Values estimated by a neural network (not first-principles results)

| Crystal | Symmetry | Case | Theory | Remark | Ionization potential [eV] |
|---|---|---|---|---|---|
| MnBi₄OS₆ | P6₃mc | (112̄0)-oriented surface, from the bulk band edges | ML-r2SCAN meta-GGA | - | 5.01 |
| Ge2SO6 | P21212 | (001) surface, from the bulk band edges | ML-r2SCAN+rVV10 | - | 7.79 |
| TiGaCrO₅ | C2/c | (110)-oriented surface, from the bulk band edges | ML-HSE06 hybrid DFT | - | 7.33 |
| C₁₀H₁₄CdS₄O₄ | P1̄ | (021)-oriented surface, from the bulk band edges | ML-r2SCAN+rVV10 | - | 5.96 |
| Gd₂Ba₃O₆ | I4/mmm | (101)-oriented surface, from the bulk band edges | ML-r2SCAN meta-GGA | - | 3.94 |
| NbPrO₄ | P2/c | (111̄)-oriented surface, from the bulk band edges | ML-HSE06 hybrid DFT | 4f levels left out | 7.81 |
| Dy2NCl3 | Pbcn | (110) surface, from the bulk band edges | ML-HSE06 hybrid DFT | 4f levels left out | 7.30 |
| Sr₁₁Te₈As₈P₄ | R3̄m | (0001)-oriented surface, from the bulk band edges | ML-HSE06 hybrid DFT | - | 5.41 |